Learned estimates of DFT results

Q: What does ML-DFT (r2SCAN) give for orthorhombic potassium tetrafluoroindate (space group Pbcn)?
A: The transverse sound speed is 2.11 km/s.

Q: What does ML-r²SCAN+rVV10 give for tetragonal In12Sn5Pd2Se20 (space group I-4)?
A: The hole mass (along c) is 3.1 m_e.

Q: What does ML-DFT (r2SCAN) give for tetragonal YTiMgZn (space group P4mm)?
A: The interband ε2 (0.5 eV) is 46.

Q: What does ML-DFT (r2SCAN) give for rhombohedral YMgPdZn (space group R3m)?
A: The interband ε2 (3 eV) is 7.8.